## AcP [R-3m]
ML-r²SCAN and r²SCAN+rVV10 results
static dielectric constant: 33

## LiSrBO3 [P21/c]
ML-DFT-r2SCAN results
static dielectric constant: 9

## MoO(AsO4) [P4/n]
ML-r²SCAN+U+rVV10 and HSE06 results
static dielectric constant: 9

## Bi15GaZr8O40 [P1]
ML-DFT-r2SCAN results
static dielectric constant: 49

## BC2P [I-42d]
ML-DFT-r2SCAN results
static dielectric constant: 10

## CaWO4 [Cmc21]
ML-DFT-r2SCAN results
static dielectric constant: 47

## ZnGa3SnN5 [P21]
ML-r²SCANh results
static dielectric constant: 10

## C5HF4N [P63/mmc]
ML-r²SCAN and r²SCAN+rVV10 results
static dielectric constant: 3.6

## Mg3Be4Se3S4 [Pmn21]
ML-DFT-r2SCAN results
static dielectric constant: 7

## Li5NbH10C6O12 [P-1]
ML-DFT-r2SCAN results
static dielectric constant: 5.1

## BeGeAsP [I212121]
ML-DFT-r2SCAN results
static dielectric constant: 12

## AcZnPuO6 [P312]
ML-PBEsol+U results
static dielectric constant: 20

## Tl2SnTeO6 [P-31c]
ML-DFT-r2SCAN results
static dielectric constant: 14

## SnAl2S4 [C2/m]
ML-r²SCAN+U and PBEsol+U results
static dielectric constant: 40

## Li2Ta2Nb2CuO12 [Pna21]
ML-DFT-r2SCAN results
static dielectric constant: 55

## Rb2NiPt2O6 [C2/m]
ML-r²SCAN and HSE06 results
static dielectric constant: 8

## NaLaCr2O8 [I-4m2]
ML-DFT-r2SCAN results
static dielectric constant: 10

## CuMg(SeO4)2 [P21/c]
ML-r²SCAN and HSE06 results
static dielectric constant: 6.5

## NaAuI2 [Ibam]
ML-HSEsol results
static dielectric constant: 6.3

## ZnScGaTeS3 [R3m]
ML-r²SCAN and r²SCAN+rVV10 results
static dielectric constant: 12

## PbSn(PO4)2 [P21/c]
ML-r²SCAN and PBEsol+U results
static dielectric constant: 14

## PbFe2O5 [C2/c]
ML-r²SCAN, with HSE06's ε∞ results
static dielectric constant: 23

## Cu2NiGeO5 [C2/m]
ML-r²SCAN+U and HSE06 results
static dielectric constant: 8

## BaB4IrN2O7 [P21/c]
ML-r²SCAN and HSE06 results
static dielectric constant: 9

## Ti7Ni8O23 [Pn-3]
ML-r²SCAN+U, with HSE06's ε∞ results
static dielectric constant: 33

## PrZnAsO [R-3m]
ML-DFT-r2SCAN results
static dielectric constant: 19

## Sr2GaRhO5 [Cmc21]
ML-DFT-r2SCAN results
static dielectric constant: 13

## NaSiNiSbS5 [P-1]
ML-DFT-r2SCAN results
static dielectric constant: 15

## AgLaSnTe4 [I-4]
ML-r²SCAN and r²SCAN+rVV10 results
static dielectric constant: 18

## TlBS3 [P21/c]
ML-DFT-r2SCAN results
static dielectric constant: 19

## Au(BH4)H [P4/n]
ML-r²SCAN and HSE06 results
static dielectric constant: 8

## K4Sr2SnP4 [Cc]
ML-r²SCAN and r²SCAN+rVV10 results
static dielectric constant: 12